These calculated values have been blurred a little, so none is exact.

Note that the approximate HSE E_bind for neutral pair from neutral constituents (energy released on pairing) for the (B(Ga) + Ge(Ga)) complex in GaN is -0.4 eV.
Here the E_bind for neutral pair from neutral constituents (energy released on pairing) for a substitutional P impurity at the C site adjacent to a substitutional vanadium impurity at the Si site in 4H-SiC is given by approximate HSE as about 2.61 eV.
Here the E_bind for neutral pair from neutral constituents (energy released on pairing) for the (P(Te) + V(Zn)) complex in ZnTe (remark: P_Te–v_Zn can rearrange into a lower defect) is given by approximate HSE as about 0.38 eV.
For the E_bind for neutral pair from neutral constituents (energy released on pairing) of As on Ga's site next to interstitial H in zinc-blende GaAs (F-43m), approximate HSE yields about 2.18 eV.
The table lists the approximate HSE E_bind for neutral pair from neutral constituents (energy released on pairing) for the (O(P) + Zn(Ga)) complex in GaP as about 2.2 eV.
Within approximate HSE, the E_bind for neutral pair from neutral constituents (energy released on pairing) for the (V(Te) + V(Te)) complex in ZnTe (remark: v_Te–v_Te can rearrange into a lower defect; v_Te can rearrange into a lower defect) comes to about 0.5 eV.
Turning to the (V(Si) + V(Si)) complex in Si, the approximate HSE E_bind for neutral pair from neutral constituents (energy released on pairing) amounts to 2.31 eV.
We consider the (Al(Mg) + B(Mg)) complex in MgO (remark: Al_Mg–B_Mg can rearrange into a lower defect), for which the approximate HSE E_bind for neutral pair from neutral constituents (energy released on pairing) is 1.2 eV.
The approximate HSE functional places the E_bind for neutral pair from neutral constituents (energy released on pairing) for the (C(Si) + Coᵢ) complex in Si at about 0.71 eV.
For reference, the approximate HSE E_bind for neutral pair from neutral constituents (energy released on pairing) for the (Be(Si) + Ti(Si)) complex in 4H-SiC is 0.51 eV.
Estimated E_bind for neutral pair from neutral constituents (energy released on pairing) for the (V(Si) + V(Si)) complex in Si (approximate HSE): about 2.2 eV.
The entry for Sn on Si's site next to interstitial F in α-quartz SiO2 (P3221) (remark: Sn_Si–F_i can rearrange into a lower defect; F_i can rearrange into a lower defect) records the approximate HSE E_bind for neutral pair from neutral constituents (energy released on pairing) as about 0.52 eV.
For the (F(O) + S(O)) complex in monoclinic HfO₂ (P2₁/c) (remark: a level of F_O–S_O may be missing), the E_bind for neutral pair from neutral constituents (energy released on pairing) at the approximate HSE level of theory is 0.96 eV.
Within the approximate HSE approximation, the E_bind for neutral pair from neutral constituents (energy released on pairing) for B on Mg's site next to Sc on Mg's site in MgO (Fm-3m) takes the value 1.36 eV.
